# ML estimates for real and hypothetical materials

Calculations on the (001) face of PuCeNa$_2$As$_4$Se$_{10}$ [P-4m2, #115] with ML-r2SCAN+rVV10 yield an ionization energy of 4.50 eV. With ML-DFT-r2SCAN, we obtain for the (010) face of GaGe$_3$N$_5$ [Pnma, #62] an ionization energy of 5.92 eV. Calculations on the (10-2) face of Cd$_2$K$_2$Te$_3$ [P2$_1$/c, #14] with ML-DFT-r2SCAN yield an ionization energy of 4.35 eV. Calculations on the (110) surface of Ga3Al2P3S3 [Pmm2] with ML-r2SCAN+rVV10 yield an ionization energy of 6.20 eV. Calculations on the (111) surface of Cs2AgF4 [Pbam] with ML-DFT-r2SCAN yield an ionization energy of 5.05 eV. With ML-DFT-r2SCAN, we obtain for the (11-20) face of Ga$_2$Be$_3$O$_3$N$_2$ [R3m, #160] an ionization energy of 5.69 eV. Calculations on the (110) face of Be$_4$B$_6$O$_{13}$ [I-43m, #217] with ML-DFT-r2SCAN yield an ionization energy of 7.72 eV. With ML-r2SCAN+rVV10, we obtain for the (011) face of Ca$_{15}$Sr$_6$Ba$_9$As$_{10}$N$_{10}$ [P2$_1$, #4] an ionization energy of 2.54 eV. Calculations on the (001) face of Sn$_4$TiZr$_3$O$_{12}$ [Pm, #6] with ML-DFT-r2SCAN yield an ionization energy of 5.61 eV. With ML-r2SCAN+rVV10, we obtain for the (120) face of MnBeS$_2$ [Pna2$_1$, #33] an ionization energy of 6.11 eV. With ML-r2SCAN+U, we obtain for the (110) face of RhBO$_3$ [Cm, #8] an ionization energy of 6.30 eV. With ML-DFT-r2SCAN, we obtain for the (100) surface of CaGe2N2 [Pnma] an ionization energy of 3.73 eV. With ML-DFT-r2SCAN, we obtain for the (110) surface of Gd3CeO5N [Cmc21] an ionization energy of 4.08 eV. Calculations on the (0001) face of TiScSbO$_6$ [P312, #149] with ML-r2SCAN+U+rVV10 yield an ionization energy of 8.64 eV. Calculations on the (111) face of Ce$_3$LiNa$_2$S$_6$ [C2/m, #12] with ML-DFT-r2SCAN yield an ionization energy of 3.11 eV. Calculations on the (010) face of ZrZnK$_2$Se$_3$S [Cm, #8] with ML-r2SCAN+rVV10 yield an ionization energy of 4.98 eV. With ML-DFT-r2SCAN, we obtain for the (100) face of Bi$_3$Se$_4$Cl [C2/m, #12] an ionization energy of 6.01 eV. Calculations on the (100) face of AlZnPS [P2$_1$/c, #14] with ML-r2SCAN+rVV10 yield an ionization energy of 5.91 eV. With ML-DFT-r2SCAN, we obtain for the (112) face of CdCaTl$_2$F$_6$ [P4/mmm, #123] an ionization energy of 6.91 eV. With ML-DFT-r2SCAN, we obtain for the (11-21) face of Bi$_2$SnFe$_3$Ga$_2$O$_{11}$ [P6$_2$22, #180] an ionization energy of 4.14 eV. Calculations on the (02-21) surface of Sr7PbCu8O16 [R3] with ML-r2SCAN+U yield an ionization energy of 4.16 eV. Calculations on the (001) face of BiAsS$_3$ [P2$_1$, #4] with ML-r2SCAN+D4 yield an ionization energy of 5.88 eV. Calculations on the (0001) face of SrOS$_2$ [R3, #146] with ML-r2SCAN+rVV10 yield an ionization energy of 4.92 eV. Calculations on the (021) surface of YPtAlO5 [Pbam] with ML-DFT-r2SCAN yield an ionization energy of 5.50 eV.